Calculated results with some random noise added

compound; symmetry; system; theory; binding energy (positive if they attract) (Fermi level at mid-gap) [eV]
monoclinic HfO2; P21/c; nearest-neighbor pair of Sr in place of one Hf atom and a Ca atom occupying a Hf site; approximate HSE06; -0.97